Machine-learning estimates, not calculations

β-gallium oxide, nearest-neighbor H_{i}–Li_{i} pair
functional: estimated HSE06
binding energy E_b (> 0 is attractive) for E_F at midgap: -0.23 eV